Predictions of a model fitted to DFT for real and hypothetical materials:

- tantalum dioxide (100) [P42/mnm]/hafnium oxide (10-1) [P21/c] interface: ML-r2SCAN+rVV10 with HSE06 band edges (remark: this method failed a lab check) electron barrier 1.5 eV
- Ta3Al2C(100) [P4132]/gallium fluoride (0001) [R-3c] interface: ML-r2SCAN+rVV10 with HSE06 band edges (remark: this method failed a lab check) electron barrier 1.1 eV